Estimates for ideal, clean interfaces

bcc Mo(110)/L21 Co2FeAl(111) by ML-predicted r2SCAN+rVV10 => ideal work of separation 5.04 J m⁻²
Zn(0001) on Zr-ended Zr2SnC(0001) (211 MAX structure) by ML-predicted r2SCAN+rVV10 (remark: this method has passed no lab check, and failed one on pairs that react) => ideal work of separation 3.04 J m⁻²
cubic La(100)/D022 NbGa3(001) by ML-predicted r2SCAN+rVV10 => ideal work of separation 2.77 J m⁻²
hexagonal Hf5Ge3(10-11)/face-centered cubic Ag(110) by ML-predicted r2SCAN+rVV10 => ideal work of separation 2.53 J m⁻²
P63/mmc Ti3AlC2(0001) on P3121 IrGe4(0001) by ML-predicted r2SCAN+rVV10 => ideal work of separation 4.16 J m⁻²
P4/mmm CoPt(001) on Fm-3m NdS(100) by ML-predicted r2SCAN+rVV10 => ideal work of separation 2.55 J m⁻²
tetragonal TaMoN(001)/hexagonal PdTe(10-11) by ML-predicted r2SCAN+rVV10 => ideal work of separation 1.65 J m⁻²
hexagonal Zr5Si3(0001)/trigonal CaCd2As2(0001) by ML-predicted r2SCAN+rVV10 (remark: this method failed a lab check: work of separation) => ideal work of separation 2.28 J m⁻²
cubic RuSi(100)/monoclinic MgV2O6(001) by ML-predicted r2SCAN+rVV10 => ideal work of separation 1.31 J m⁻²
Pm-3m PrHg(110) on C2/m Lu2Si2O7(110) by ML-predicted r2SCAN+rVV10 (remark: this method failed a lab check: work of separation) => ideal work of separation 1.02 J m⁻²
monoclinic Pd7Se2(001)/orthorhombic PtGe(011) by ML-predicted r2SCAN+rVV10 => ideal work of separation 2.45 J m⁻²
tetragonal VNi3(101)/hexagonal ZnO(10-10) by ML-predicted r2SCAN+rVV10 (remark: this method failed a lab check: work of separation) => ideal work of separation 3.07 J m⁻²
cubic Ca(110)/orthorhombic Ti3B4(001) by ML-predicted r2SCAN+rVV10 => ideal work of separation 1.33 J m⁻²
hexagonal AlB2(10-12)/orthorhombic Rb2ZnCl4(010) by ML-predicted r2SCAN+rVV10 (remark: this method failed a lab check: work of separation) => ideal work of separation 0.33 J m⁻²
cubic Laves phase NdPt2(111)/trigonal GeO2(10-10) by ML-predicted r2SCAN+rVV10 (remark: this method failed a lab check: work of separation) => ideal work of separation 3.76 J m⁻²
antifluorite Ir2P(110)/cubic Pd3Sn(100) by ML-predicted r2SCAN+rVV10 => ideal work of separation 3.61 J m⁻²
orthorhombic ZrGe2(001)/hexagonal K3Sb(10-11) by ML-predicted r2SCAN+rVV10 (remark: this method failed a lab check: work of separation) => ideal work of separation 0.63 J m⁻²
wurtzite-derived Zn2PN3(100)/tetragonal BaCu2O2(100) by ML-predicted r2SCAN+rVV10 => ideal work of separation 1.62 J m⁻²
hexagonal MoN(10-10)/tetragonal Cu2ZnSnSe4(100) by ML-predicted r2SCAN+rVV10 (remark: this method failed a lab check: work of separation) => ideal work of separation 1.66 J m⁻²
hexagonal NbB2(0001)/tetragonal La2O2Te(102) by ML-predicted r2SCAN+rVV10 (remark: this method failed a lab check: work of separation) => ideal work of separation 1.16 J m⁻²
orthorhombic Cu2GeTe3(101)/tetragonal Co2B(110) by ML-predicted r2SCAN+rVV10 => ideal work of separation 3.03 J m⁻²
cubic Ir(111)/cubic LuS(100) by ML-predicted r2SCAN+rVV10 => ideal work of separation 3.31 J m⁻²
cubic ZrIr3(110)/body-centered tetragonal In(110) by ML-predicted r2SCAN+rVV10 => ideal work of separation 3.57 J m⁻²
A15 Nb3Te(111)/hexagonal Sr3GaN3(0001) by ML-predicted r2SCAN+rVV10 (remark: this method failed a lab check: work of separation) => ideal work of separation 3.56 J m⁻²